Approximate values: calculated results with some random noise added.

As for BiOCl on ScOBr (remark: this method failed a lab check: barrier for holes), the valence band offset (ScOBr relative to BiOCl) with approximate r²SCAN+rVV10 with HSE06 band edges comes out at -0.2 eV.
Density functional theory with approximate HSE06 puts the trap level E_t − E_v (3+/2+) for Si incorporated on the In sublattice complexed with the In vacancy in bixbyite In2O3 (remark: the host may rearrange around Si_In–v_In(+3); the host may rearrange around Si_In–v_In(+2)) at -0.1 eV.
Approximate HSE06 | Ca incorporated on the Al sublattice complexed with Zn incorporated on the Al sublattice in wurtzite AlN | association energy (neutral defects, energy cost of separating the pair) | about 0.87 eV
The approximate r2SCAN prediction for the trap level E_t − E_v (+/0) of Mg incorporated on the Zn sublattice complexed with the Zn vacancy in wurtzite ZnO is -0.43 eV.
At the approximate HSE06 level, the association energy (E_F at the CBM, energy cost of separating the pair) for Be incorporated on the Ga sublattice complexed with Si incorporated on the As sublattice in cubic GaAs is about -0.8 eV.
Entry for AlSb(110) covered by α-FeSi2 (remark: this method failed a lab check: a barrier's change between two contacts on one III–V crystal; this method failed a lab check: a barrier's change between two nitrides or other such compounds on Si or Ge): approximate r²SCAN with HSE06 band edges Schottky barrier height for holes = 0.5 eV.
For F-43m InP(110) on C2/m MgV2O6(001), we find the approximate r²SCAN+rVV10 with HSE06 band edges conduction band offset (InP relative to MgV2O6) to be about -0.03 eV.
Within approximate r2SCAN, the metastable trap level E_t − E_v (-/2-) for C incorporated on the N sublattice complexed with the Al vacancy in 2H-AlN (remark: C_N–v_Al can rearrange into a lower defect) comes to about 1.80 eV.
Here the segregation energy at the most favorable site for the La impurity in Ta at T = 650 K is given by approximate r2SCAN as -1.6 eV.
Modelling a Σ3(112) GB in Mo with S segregated to both the large- and small-volume substitutional sites with approximate r2SCAN, one finds that the segregation energy per point defect is about -1.83 eV.
For amorphous Al2O3 covered by crystalline Mo3NbN4 (remark: a learned potential made the glass), the approximate r2SCAN unrelaxed work of separation is about 0.93 J m-2.
For a Σ9(114) grain boundary in W with its roomy atom taken out, we find the approximate r²SCAN (Ansatz, on a learned potential's structure, mesh ang: 24) segregation energy per point defect to be -3.40 eV.
The approximate HSE06 data give the interfacial segregation energy relative to bulk In0.5Ga0.5As for Sn in place of Ga or In at the interface of In0.5Ga0.5As on InP(001) (1.43×10¹⁴ per cm²) as about 0.1 eV.
Approximate r²SCAN+rVV10 with HSE06 band edges Schottky barrier height for holes for R-3m Sb(0001) on P63mc GaN(11-20) (remark: this method failed a lab check: a barrier's change between two metals on one substrate): about 1.92 eV.
With the approximate HSE06 functional, the trap depth E_c − E_t (-/4-) for La incorporated on the Zr sublattice complexed with Ta incorporated on the Hf sublattice in Hf1 O4 Zr1 (Pc, an ordered alloy) (remark: some electrons of La_Zr–Ta_Hf(-4) may be the host's own) works out to about 0.17 eV.
The entry for Si incorporated on the Hf sublattice complexed with Y incorporated on the Hf sublattice in ferroelectric orthorhombic HfO2 records the approximate HSE06 trap depth E_c − E_t (-/3-) as about 0.74 eV.
Here the trap level E_t − E_v (-/3-) for interstitial H next to interstitial O in HfO2 (Pca21) is given by approximate HSE06 as about 3.8 eV.
For substitutional Mg on Ge or Si sites at the Ge/Si(001) interface (1.69×10¹⁴ per cm²), the site energy when replacing a host atom in the second silicon atomic layer, with the main interface site taken as zero expected from approximate r2SCAN is about 0.92 eV.
